Estimates for ideal, clean interfaces

{"formula": "Pt3Sn(111) on Ta2C(01−11) (anti-CdI2 structure)", "xc": "ML-estimated r²SCAN+rVV10", "remark": "this method has passed no lab check, and failed one on pairs that react", "work of separation W_sep [J m⁻²]": 3.73}
{"formula": "Fe3Si(110) on Hf(0001)", "xc": "ML-estimated r²SCAN+rVV10", "work of separation W_sep [J m⁻²]": 4.14}
{"formula": "P63/mmc C(0001) on Pna21 MgSiN2(100)", "xc": "ML-estimated r²SCAN+rVV10", "remark": "this method failed a lab check: work of separation", "work of separation W_sep [J m⁻²]": 0.45}
{"formula": "HgIn(11-20) on V2O5(001)", "xc": "ML-estimated r²SCAN+rVV10", "remark": "this method failed a lab check: work of separation", "work of separation W_sep [J m⁻²]": 0.97}
{"formula": "FePt(101) on TbZn(100)", "xc": "ML-estimated r²SCAN+rVV10", "work of separation W_sep [J m⁻²]": 3.81}
{"formula": "Im-3m Fe(110) on P6/mmm TaB2(10-12)", "xc": "ML-estimated r²SCAN+rVV10", "work of separation W_sep [J m⁻²]": 4}
{"formula": "Pm-3m ThTe(110) on Pnma TiSi(001)", "xc": "ML-estimated r²SCAN+rVV10", "work of separation W_sep [J m⁻²]": 1.89}
{"formula": "P-3m1 CaCd2Sb2(0001) on R-3m KLaTe2(0001)", "xc": "ML-estimated r²SCAN+rVV10", "work of separation W_sep [J m⁻²]": 0.47}
{"formula": "K2SiF6(110) on LaGaO3(001)", "xc": "ML-estimated r²SCAN+rVV10", "work of separation W_sep [J m⁻²]": 0.53}
{"formula": "TmIn3(100) on TiGe2(111)", "xc": "ML-estimated r²SCAN+rVV10", "work of separation W_sep [J m⁻²]": 1.88}
{"formula": "Co2Si(101) on Ir3Si4(100)", "xc": "ML-estimated r²SCAN+rVV10", "work of separation W_sep [J m⁻²]": 4.12}
{"formula": "Pnma IrGe(001) on Pnma PtSi(011)", "xc": "ML-estimated r²SCAN+rVV10", "work of separation W_sep [J m⁻²]": 3.43}